monoclinic NaInCr2O8 (space group C2/m); ML-DFT (r2SCAN); total infrared intensity 7933 km/mol